Formula	Space group	System	Functional	Remark	Result
CaAl2Te4	#125	Ta incorporated on the Te sublattice (Ta(Te)), growth conditions giving the lowest defect formation energy	ML-r²SCAN+rVV10 with HSE06 band edges	further charges may be stable	defect formation energy with EF halfway between the VBM and CBM 3.82 eV
Ni6Sn3Sb2Te12	#8	-	ML-r²SCAN+rVV10	-	enthalpy of formation -0.19 eV atom⁻¹
PaSe	#194	Pa vacancy diffusion, path: the easiest	ML-r²SCAN on a learned potential's paths	-	E_mig 1.79 eV
silicon lanthanum aluminum oxynitride glass (La/(Si+La+Al) = 0.24, Al/(Si+La+Al) = 0.09, N/(N+O) = 0.21)	-	-	ML-r2SCAN	a learned potential made the glass	formation energy E_f -2.70 eV atom⁻¹
a-Ta0.6Zr0.4O2.3 gate dielectric on 4H-SiC	-	-	ML-r²SCAN with hybrid band edges	a learned potential made the glass; this method failed a lab check	conduction band discontinuity (Ta0.6Zr0.4O2.3 minus 4H-SiC) 0.33 eV
amorphous Cu60Sc15Si13Ge12 oxide	-	-	ML-r2SCAN	a learned potential made the glass	DC dielectric constant 11.6
MgHg2ZnTe4	#121	Mg vacancy defect (Vac(Mg)), growth conditions giving the lowest defect formation energy	ML-r²SCAN+rVV10 with HSE06 band edges	further charges may be stable	defect formation energy with EF halfway between the VBM and CBM 0.96 eV
Hf4Mn2Zn3FeIr2	#74	neutral Hf vacancy defect (Vac(Hf)), in the hafnium-rich limit	ML-r2SCAN	-	ΔEf 3.01 eV
AgGaAl2	#15	-	ML-r2SCAN	-	shear modulus μ 27.1 GPa
ScZrBi(001) slab	#139	-	ML-r2SCAN	-	ΔE_OH* (r2SCAN) -1.66 eV
NaSr2C3N3	P2/c	-	an ML model of an optimally tuned hybrid	-	estimated band gap 5.09 eV
Mn in Al at 400 K	-	-	ML-r2SCAN	-	free energy of solute segregation to grain boundaries -0.10 eV